Estimated by a model fitted to DFT

[ML-predicted r2SCAN+rVV10] LaMg3(110) grown on CuGaS2(110) (remark: this method failed a lab check: work of separation): separation work = 1.8 J m⁻²
[ML-predicted r2SCAN+rVV10] Fd-3m LaNi2(111) on Cmcm CrB(021): separation work = 4.21 J m⁻²
[ML-predicted r2SCAN+rVV10] P63/mmc Tc(10-10) on P-31m Ta2N(11-2-1): separation work = 5.05 J m⁻²
[ML-predicted r2SCAN+rVV10] Cu2ZnSnS4(001) grown on t-HfO2(001): separation work = 0.61 J m⁻²
[ML-predicted r2SCAN+rVV10] I41/amd Sn(110) on Pnma LaAsTe(100) (remark: this method failed a lab check: work of separation): separation work = 1.06 J m⁻²
[ML-predicted r2SCAN+rVV10] Fm-3m TiC(100) on P42/nmc HfO2(001) (remark: this method failed a lab check: work of separation): separation work = 1.89 J m⁻²
[ML-predicted r2SCAN+rVV10] Ni(001) deposited on B-terminated Mo2B(001) (remark: this method has passed no lab check, and failed one on pairs that react): ideal work of separation (W_sep) = 4.52 J m⁻²
[ML-predicted r2SCAN+rVV10] La(111) on NbN(001) (rock salt structure) (remark: this method has passed no lab check, and failed one on pairs that react): ideal work of separation (W_sep) = 2.32 J m⁻²
[ML-predicted r2SCAN+rVV10] P4/mmm TiAlN2(001) [rock salt (100)] on Fm-3m ScS(100): separation work = 1 J m⁻²
[ML-predicted r2SCAN+rVV10] Cd(0001) on SrVO3(110) (cubic perovskite structure) (remark: this method has passed no lab check, and failed one on pairs that react): ideal work of separation (W_sep) = 0.58 J m⁻²
[ML-predicted r2SCAN+rVV10] Bi2Ru2O7(100) grown on PdCu3(100): separation work = 1.74 J m⁻²
[ML-predicted r2SCAN+rVV10] Hf(0001) deposited on YB2(10−11) (remark: this method has passed no lab check, and failed one on pairs that react): ideal work of separation (W_sep) = 3.05 J m⁻²
[ML-predicted r2SCAN+rVV10] Ir(111) deposited on B-terminated W2B(001) (remark: this method has passed no lab check, and failed one on pairs that react): ideal work of separation (W_sep) = 4.67 J m⁻²
[ML-predicted r2SCAN+rVV10] Pm-3m HfIr3(110) on Cmcm BaPdS2(010) (remark: this method failed a lab check: work of separation): separation work = 2.22 J m⁻²
[ML-predicted r2SCAN+rVV10] Au(110) grown on CoGe2(111): separation work = 2.26 J m⁻²
[ML-predicted r2SCAN+rVV10] Cu3Ge(001) grown on Hf2Si(211): separation work = 3.3 J m⁻²
[ML-predicted r2SCAN+rVV10] Ta2C(0001) grown on KPrS2(0001) (remark: this method failed a lab check: work of separation): separation work = 0.46 J m⁻²
[ML-predicted r2SCAN+rVV10] SrWO4(112) grown on TeO2(110): separation work = 0.63 J m⁻²
[ML-predicted r2SCAN+rVV10] Pm-3m ScPt(110) on Fd-3m YRh2(110): separation work = 3.2 J m⁻²
[ML-predicted r2SCAN+rVV10] Pm-3m ThTe(110) on P213 RuSi(110) (remark: this method failed a lab check: work of separation): separation work = 2.53 J m⁻²
[ML-predicted r2SCAN+rVV10] P4/mbm YB4(100) on Pnma PdGe(011): separation work = 2.22 J m⁻²
[ML-predicted r2SCAN+rVV10] YSi(111) grown on RbCaF3(100) (remark: this method failed a lab check: work of separation): separation work = 0.79 J m⁻²
[ML-predicted r2SCAN+rVV10] Fm-3m Ir(111) on P4/nmm LaOF(101) (remark: this method failed a lab check: work of separation): separation work = 1.26 J m⁻²
[ML-predicted r2SCAN+rVV10] MoSe2(0001) grown on Ag2GeS3(010): separation work = 0.32 J m⁻²
[ML-predicted r2SCAN+rVV10] AlF3(11-20) grown on CaS(100): separation work = 0.68 J m⁻²
[ML-predicted r2SCAN+rVV10] Zr2Si(101) grown on MgB9N(01-15) (remark: this method failed a lab check: work of separation): separation work = 4.03 J m⁻²
[ML-predicted r2SCAN+rVV10] Ru(10-10) grown on SrF2(110) (remark: this method failed a lab check: work of separation): separation work = 0.7 J m⁻²
[ML-predicted r2SCAN+rVV10] Hf5Si3(10-10) grown on cubic La2O3(110) (remark: this method failed a lab check: work of separation): separation work = 2.16 J m⁻²
[ML-predicted r2SCAN+rVV10] ErAs(100) grown on GaP(100) (remark: this method failed a lab check: work of separation): separation work = 0.98 J m⁻²
[ML-predicted r2SCAN+rVV10] F-43m GaSb(110) on P63/mmc Na3As(0001): separation work = 0.45 J m⁻²
[ML-predicted r2SCAN+rVV10] Ti5Te4(110) grown on Zr2InN(0001): separation work = 2.21 J m⁻²
[ML-predicted r2SCAN+rVV10] hexagonal C(0001) grown on LaGa2(10-12): separation work = 0.76 J m⁻²